Estimates, from a fitted model

Columns: ML-estimated enthalpy of formation ΔH_f [eV per atom]; ML-estimated volume per atom [Å³]
PbCl₂S₆N₄ = 0.16 21.3
CaTi₃O₈ = -3.27 11.20
RhCu4 = -0.01 12.17
V₂SiFe = -0.46 12.27
K2ScAl10Fe4 = -0.26 17.68
TaSn₃ = -0.10 22.9
Mn₃Sn₄S₁₀ = -0.70 21.3
Ca₂ZnGeTe₂O₉ = -2.04 14.35
H₈IrO₈ = -0.80 9.29
Fe₃Ru₇ = 0.05 13.17
Pbca CdAl₄O₇ = -3.08 11.80
Ni₂Sb = -0.23 14.10
Pnma Gd₃NbO₇ = -3.58 13.65
Cu2FeSnTe4 = -0.18 27.6
Zr0.99Sc0.01N0.56 = -1.50 15.40
Al2C = -0.19 12.27